Ga3TlBa3Ge2 in P-62m, no. 189
functional: ML-r²SCAN
CIELAB lightness L*: 80.3

Y2PdAg4Zn3 in P-4m2
functional: ML-r²SCAN
CIELAB lightness L*: 85.3

PtZn5Rh6 in Immm
functional: ML-r²SCAN
CIELAB lightness L*: 80.9

Ca2Sc2In7GaCu in Amm2
functional: ML-r²SCAN
CIELAB lightness L*: 83.0

Ru8Ga2Al6Nb2Ti7 in I4/mmm, no. 139
functional: ML-r²SCAN
CIELAB lightness L*: 78.8

Sn8Se in I4/mmm, no. 139
functional: ML-r²SCAN
CIELAB lightness L*: 91.0

Y6AsO5 in R-3m
functional: ML-r²SCAN
CIELAB lightness L*: 87.7

Zn4CuMg5 in Cc, no. 9
functional: ML-r²SCAN
CIELAB lightness L*: 93.1

PdYSb2 in Cmcm, no. 63
functional: ML-r²SCAN
CIELAB lightness L*: 77.3

SnAg5Pd6 in Immm, no. 71
functional: ML-r²SCAN
CIELAB lightness L*: 81.2

WV4Nb9Sc2C13 in Pc, no. 7
functional: ML-r²SCAN
CIELAB lightness L*: 76.1

Al2Au5 in C2/c, no. 15
functional: ML-r²SCAN
CIELAB lightness L*: 87.3

WIr3InCa2 in Pm, no. 6
functional: ML-r²SCAN
CIELAB lightness L*: 76.9

TiZn7 in P-6m2
functional: ML-r²SCAN
CIELAB lightness L*: 81.9

SnSc in Pnma, no. 62
functional: ML-r²SCAN
CIELAB lightness L*: 74.0

ScMnPa2 in P4/mmm, no. 123
functional: ML-r²SCAN
CIELAB lightness L*: 81.7

Pt8La3Yb in R3m, no. 160
functional: ML-r²SCAN
CIELAB lightness L*: 78.9

Tc4MoSi3 in I4/mcm, no. 140
functional: ML-r²SCAN
CIELAB lightness L*: 79.0

Pd12Al3Bi in P4/mmm
functional: ML-r²SCAN
CIELAB lightness L*: 84.1

NiBaAs2 in Fmm2, no. 42
functional: ML-r²SCAN
CIELAB lightness L*: 68.8

Mg4Pt3 in I4/mmm, no. 139
functional: ML-r²SCAN
CIELAB lightness L*: 83.1

BiSnIn3 in C2/m, no. 12
functional: ML-r2SCAN+rVV10
CIELAB lightness L*: 93.2

Ni3Ca in R-3m
functional: ML-r²SCAN
CIELAB lightness L*: 80.9

Sn2GaZn in P4/mmm, no. 123
functional: ML-r²SCAN
CIELAB lightness L*: 95.5

Mg3Cs5 in P6_3/mcm, no. 193
functional: ML-r2SCAN+rVV10
CIELAB lightness L*: 68.0

CaZn2Ni in Cmcm
functional: ML-r²SCAN
CIELAB lightness L*: 83.3

Zn12Pd4Ca in Im-3, no. 204
functional: ML-r²SCAN
CIELAB lightness L*: 87.6

Mn2V12Os15Pd4W3 in P4/mmm
functional: ML-r²SCAN
CIELAB lightness L*: 82.0

Ru2NdGe2 in I4/mmm, no. 139
functional: ML-r²SCAN
CIELAB lightness L*: 73.1

In8Se in I4/mmm, no. 139
functional: ML-r²SCAN
CIELAB lightness L*: 91.2

MgNi2GeSb in P21/m
functional: ML-r²SCAN
CIELAB lightness L*: 75.3

Ag9Zr in C2/m, no. 12
functional: ML-r²SCAN
CIELAB lightness L*: 84.4